Estimated by a model fitted to DFT

tetragonal Ta2Ni(101) on top of hexagonal Tl(0001) was studied in ML-r2SCAN+rVV10, where its work of separation equals 2.32 J/m².
cubic Rb2Te(111) on top of cubic Rb2PbCl6(111) was studied in ML-r2SCAN+rVV10, where its work of separation equals 0.42 J/m².